These calculated values have been blurred a little, so none is exact.

With approximate HSE06, the pair binding energy (neutral pair from neutral constituents, positive means attraction) for Pt on a lattice site paired with Al on a lattice site in Si (elemental silicon) is about 1.14 eV.
The short answer is that the approximate HSE06 pair binding energy (neutral pair from neutral constituents, positive means attraction) for Ga on Si's site next to interstitial Na in diamond cubic Si (Fd-3m) is 1.72 eV.
Q: What is the approximate HSE06 pair binding energy (neutral pair from neutral constituents, positive means attraction) for interstitial H paired with a Li dopant on a Zn site in ZnO (zinc monoxide) (remark: a level of Li_Zn(0) may be missing; Li_Zn probably holds its hole too weakly here)? A: 3.78 eV.
As for Zr on La's site next to interstitial O in hexagonal La2O3 (P-3m1) (remark: a level of Zr_La(0) may be missing), the pair binding energy (neutral pair from neutral constituents, positive means attraction) with approximate HSE06 comes out at 2.61 eV.
Applied to a Sn dopant on an In site paired with a Mo dopant on an In site in cubic diindium trioxide, approximate HSE06 gives the pair binding energy (neutral pair from neutral constituents, positive means attraction) as -0.4 eV.
At the approximate HSE06 level, the pair binding energy (neutral pair from neutral constituents, positive means attraction) for P on Si's site next to Ti on Si's site in 4H-SiC (P63mc) is 0.90 eV.
Going by approximate HSE06, the pair binding energy (neutral pair from neutral constituents, positive means attraction) for interstitial Cu paired with a N dopant on an O site in monoclinic hafnium(IV) oxide should be 4.2 eV.
Q: What is the approximate HSE06 pair binding energy (neutral pair from neutral constituents, positive means attraction) for a Ca dopant on an Al site paired with a C dopant on an Al site in sapphire (aluminum(III) oxide)? A: about 4.85 eV.
For a P dopant on a Si site paired with an As dopant on a Si site in alpha-quartz silicon(IV) oxide (remark: the host may rearrange around As_Si–P_Si(0)), the pair binding energy (neutral pair from neutral constituents, positive means attraction) at the approximate HSE06 level of theory is 3.96 eV.
The value we adopt for the approximate HSE06 pair binding energy (neutral pair from neutral constituents, positive means attraction) of Sc on Si's site next to vanadium (V, which isn't a vacancy) on Si's site in 4H-SiC (P63mc) is 1.44 eV.
For the pair binding energy (neutral pair from neutral constituents, positive means attraction) for the N self-interstitial paired with an Y dopant on an Al site in AlN (aluminium nitride), the approximate HSE06 value is about 0.70 eV.
The approximate HSE06 number for the pair binding energy (neutral pair from neutral constituents, positive means attraction) of a vacant O site paired with a Nb dopant on a Ti site in anatase titanium(IV) oxide is about -1.09 eV.
Next is a Si dopant on a Hf site paired with a Nb dopant on a Hf site in baddeleyite-type hafnium(IV) oxide, where approximate HSE06 puts the pair binding energy (neutral pair from neutral constituents, positive means attraction) at -0.26 eV.
For a N dopant on an O site paired with a Li dopant on a Ga site in beta-gallium sesquioxide, approximate HSE06 gives the pair binding energy (neutral pair from neutral constituents, positive means attraction) as about 1.69 eV.
With the approximate HSE06 functional, the pair binding energy (neutral pair from neutral constituents, positive means attraction) for a vacant O site paired with a Be dopant on a Ga site in beta-gallium sesquioxide (C2/m) works out to about 1.64 eV.
Checked the approximate HSE06 pair binding energy (neutral pair from neutral constituents, positive means attraction) for an Y dopant on a Hf site paired with a Nb dopant on a Hf site in baddeleyite-type hafnium(IV) oxide and got 4.13 eV.
